Machine-learning estimates, not calculations

crystal & system & method & remark & position of the +1/-1 level above the VBM [eV] \\
\hline
polar orthorhombic HfO2 & nearest-neighbor pair of Ta replacing a Hf atom and substitutional Ca on the Hf sublattice & ML-HSE06 & shallow levels aren't counted & 1.03 \\